ML estimates.

Y5Si3 contact on GaN(10-10) | ML-r2SCAN | interfacial energy: 0.0 J/m2
AuGa2 contact on c-BN(001) | ML-r2SCAN | interfacial energy: 4.3 J/m2
Zr3Au contact on GaSb(110) | ML-r2SCAN | interfacial energy: -0.1 J/m2
NiSi2 contact on AlGaN2(0001) | ML-r2SCAN | interfacial energy: 1.2 J/m2
Ca contact on GaN(000-1) | ML-r2SCAN | interfacial energy: -0.2 J/m2
LaC2 contact on Si(001), with interfacial Ag | ML-r2SCAN | interfacial energy: 0.3 J/m2
VPt3 contact on AlN(000-1) | ML-r2SCAN | interfacial energy: 1.8 J/m2
TiTe on AlGaN2(10-10) | ML-r2SCAN | interfacial energy: -0.6 J/m2
RhSn2 on Si(110), with segregated Ti | ML-r2SCAN | interfacial energy: 0.5 J/m2
TiNi contact on Ge(110) | ML-r2SCAN | interfacial energy: 0.1 J/m2
ScPd on ZnO(0001) | ML-r2SCAN | interfacial energy: -4.0 J/m2
YIn contact on AlP(001) | ML-r2SCAN | interfacial energy: -0.4 J/m2
Lu5Si3 contact on Si(111), with interfacial Y | ML-r2SCAN | interfacial energy: 0.3 J/m2
SrVO3 contact on α-Ga2O3(0001) | ML-r2SCAN | interfacial energy: 0.0 J/m2
Hf2Si on AlAs(001) | ML-r2SCAN | interfacial energy: 0.8 J/m2
NiAs2 contact on AlSb(001) | ML-r2SCAN | interfacial energy: 0.8 J/m2